Machine-learning estimates (not first-principles results):

We ran ML-DFT (r2SCAN) on a-Te₅₃Zn₂₄Si₂₃ (remark: a learned potential made the glass) and found that its static dielectric constant is 13.1.
We ran ML-DFT (r2SCAN) on amorphous Ti69Al31 oxide (remark: a learned potential made the glass) and found that its static dielectric constant is 22.2.
When a-Si₀.₅₄B₀.₄₆O₀.₅₁N₀.₈₄ is calculated with ML-DFT (r2SCAN) (remark: a learned potential made the glass), the static dielectric constant is 5.72.
We ran ML-DFT (r2SCAN) on a-Se₅₄Sb₃₀Sn₁₆ (remark: a learned potential made the glass) and found that its static dielectric constant is 34.9.
When a-TiO₂-SrO-Ta₂O₅ (molar ratio 83.3:12.5:4.2) is calculated with ML-DFT (r2SCAN) (remark: a learned potential made the glass), the static dielectric constant is 27.6.
When a-Ti₀.₅₅B₀.₄₅O₀.₅₅N₀.₈₂ is calculated with ML-DFT (r2SCAN) (remark: a learned potential made the glass), the static dielectric constant is 19.8.
We ran ML-DFT (r2SCAN) on amorphous Ge37In10Se53 (remark: a learned potential made the glass) and found that its static dielectric constant is 21.3.
We ran ML-DFT (r2SCAN) on a-TiO₂-Nb₂O₅-Ta₂O₅ (molar ratio 81:16.1:3) (remark: a learned potential made the glass) and found that its static dielectric constant is 29.3.